Properties predicted by machine learning for materials that may not exist (not calculations):

formula & symmetry & method & plasma frequency [eV] \\
\hline
monoclinic Co$_3$PtRh$_5$ intermetallic & Cm, No. 8 & ML-DFT-r2SCAN & 4.80 \\
Al10Ga5Cu6Ni9 & P3m1 & ML-DFT-r2SCAN & 5.18 \\
orthorhombic Ba$_2$Ni$_2$Sn intermetallic & Immm, No. 71 & ML-DFT-r2SCAN & 3.04 \\
orthorhombic Ca$_{11}$K$_2$P$_7$Rh$_9$Y & Amm2, No. 38 & ML-r2SCAN+rVV10 & 2.55 \\